| Compound | Symmetry | System | Functional | Remark | Transition level above valence band (+1/0) [eV] |
|---|---|---|---|---|---|
| AlPS4 (aluminum thiophosphate) | No. 112 | Si_Al | ML-HSE06 hybrid DFT | further charges may be stable | 2.40 |